# Surrogate-model predictions for possibly hypothetical materials (not calculations)

When Hf5Ga3 on AlSb(110) is calculated with ML-r²SCAN with HSE06 band edges (remark: this method failed a lab check), the barrier height Φ_Bn is 0.79 eV.
We ran ML-r²SCAN with HSE06 band edges on RhBi on Ge(110) (remark: this method failed a lab check) and found that its barrier height Φ_Bn is 0.66 eV.